# Surrogate-model predictions (not calculations)

Fe3Mo2Au3 (space group P-62m) by ML-r2SCAN -> formation energy 0.17 eV per atom
As1 Ge1 Pt1 Sr1 (space group #63) by ML-r2SCAN -> formation energy -0.87 eV per atom
Al1 Ca5 Ge9 O24 (space group #8) by ML-HSE06 -> formation energy -2.19 eV per atom
Cu6 Nb2 Ni1 (space group #12) by ML-r2SCAN -> formation energy 0.01 eV per atom
Ba2 P3 Y1 (space group #107) by ML-r2SCAN+rVV10 -> formation energy -1.26 eV per atom
Ba1 S8 Sb2 U1 (space group #135) by ML-r2SCAN+rVV10 -> formation energy -1.01 eV per atom
Co1 Pd1 Pt2 (space group #160) by ML-r2SCAN -> formation energy -0.06 eV per atom
BaZn2Ge2 (space group I4/mmm) by ML-r2SCAN -> formation energy -0.43 eV per atom
Sb6O13(TeO3)2 (space group P63/m) by ML-r2SCAN+rVV10 -> formation energy -1.38 eV per atom
Ge1 Hf1 Ir2 (space group #194) by ML-r2SCAN -> formation energy -0.72 eV per atom
F1 Sb1 Se2 Sr1 (space group #12) by ML-r2SCAN+rVV10 -> formation energy -1.92 eV per atom
Na2USnTe4 (space group P2/m) by ML-r2SCAN+rVV10 -> formation energy -0.91 eV per atom